P63/mmc Hf(0001) on Im-3m Ta(110) by ML-r2SCAN+rVV10 (remark: this method failed a lab check) => ideal work of separation 4.6 J/m^2
wurtz-stannite Cu2MgSiS4(010) with a trigonal CaMg2N2(0001) overlayer by ML-r2SCAN+rVV10 (remark: this method failed a lab check) => ideal work of separation 0.7 J/m^2
F-43m ZnS(110) on P4/nmm SmSF(001) by ML-r2SCAN+rVV10 (remark: this method failed a lab check) => ideal work of separation 0.5 J/m^2
cubic Si(100) with a hexagonal BeO(11-20) overlayer by ML-r2SCAN+rVV10 (remark: this method failed a lab check) => ideal work of separation 0.6 J/m^2
rhombohedral Lu(01-12) with a chalcopyrite AgInTe2(001) overlayer by ML-r2SCAN+rVV10 (remark: this method failed a lab check) => ideal work of separation 2.5 J/m^2
orthorhombic MgTi2O5(001) with a bcc Li(100) overlayer by ML-r2SCAN+rVV10 (remark: this method failed a lab check) => ideal work of separation 1.8 J/m^2
δ-Ni2Si(100) with a cubic Rb2O(100) overlayer by ML-r2SCAN+rVV10 (remark: this method failed a lab check) => ideal work of separation 0.8 J/m^2
NaNbO2(0001) (P63/mmc) with an orthorhombic Nb5B6(010) overlayer by ML-r2SCAN+rVV10 (remark: this method failed a lab check) => ideal work of separation 1.1 J/m^2